Estimates for ideal, clean interfaces

ML-r²SCAN+rVV10 gives rhombohedral PtCoO2(0001) on a trigonal ZrS2(0001) substrate (remark: this method failed a lab check: work of separation) a work of separation of 2.54 J/m².